Every entry in this file is a machine-learned estimate of what the listed functional would return, not a calculated or measured result. Some random noise has been added.

Turning to SiGe with the O_Si substitutional defect sitting right next to a single B interstitial, the ML-predicted HSE06 neutral complex binding energy amounts to 3.9 eV.
What does ML-predicted HSE06 give for the defect-defect binding energy of a pair of adjacent defects in SiGe comprising Pd at an interstitial site and As occupying one Si site (remark: all defects neutral)? 0.45 eV.
For C at an interstitial site paired with substitutional Sr on the Ge site at nearest-neighbour distance in SiGe, the pair dissociation energy (energy needed to split the neutral pair into isolated neutral defects) at the ML-predicted HSE06 level of theory is about 2.2 eV.
At the ML-predicted HSE06 level, the interstitial binding energy (relative to the existing neutral cluster and a distant neutral interstitial, positive if bound) for an extra F atom between lattice sites held at the vacancy-dopant cluster S2V in germanium is 1.9 eV.
Note that the ML-predicted HSE06 total association energy (energy released when the vacancy and all dopants come together, all species neutral) for the vacancy-dopant cluster BN2V in Ge is 3.58 eV.
If ML-predicted HSE06 is used for a vacancy whose nearest neighbours include two N in silicon after capturing the Li interstitial, the resulting interstitial trapping energy (energy before capture minus energy after, neutral charge states throughout) is about 2.0 eV.
Modelling Br occupying one Si site in the first coordination shell of the vanadium interstitial in Si (remark: all defects neutral) with ML-predicted HSE06, one finds that the defect-defect binding energy is 1.45 eV.
ML-predicted HSE06 cumulative binding energy for the SbSnV cluster in Ge (remark: all defects neutral): 2.35 eV.
For W at an interstitial site paired with the Ti interstitial at nearest-neighbour distance in Si (Fd-3m), the pair dissociation energy (energy needed to split the neutral pair into isolated neutral defects) expected from ML-predicted HSE06 is 0.9 eV.
Next is Au occupying one Si site next to an interstitial Mn atom in SiGe, ordered as zinc blende (the real alloy is random), where ML-predicted HSE06 puts the pair dissociation energy (energy needed to split the neutral pair into isolated neutral defects) at 1.8 eV.
Result for germanium containing an extra Hf atom between lattice sites attached to a dopant-vacancy complex of composition ZnV, ML-predicted HSE06 level, neutral-interstitial binding energy: about 3.9 eV.
[ML-predicted HSE06] The interstitial binding energy (relative to the existing neutral cluster and a distant neutral interstitial, positive if bound) for the complex formed when the Pt interstitial joins a monovacancy with one Ga substituted in its first shell in germanium is 3.69 eV.
With exchange and correlation described by ML-predicted HSE06, the binding energy (energy released when two neutral defects form a neutral pair) for Ge containing O substituting for Ge and the Be_Ge substitutional defect as nearest neighbours is about 1.3 eV.
For SiGe containing the Mn-on-Ge substitution and interstitial Nb as nearest neighbours, the defect binding energy (pair and separate parts all uncharged, positive means bound) at the ML-predicted HSE06 level of theory is about 2.86 eV.
Note on silicon containing a single Pd interstitial attached to a complex of one vacancy and three Sb on adjoining lattice sites (remark: all defects neutral): stepwise interstitial binding energy with ML-predicted HSE06 is 2.18 eV.
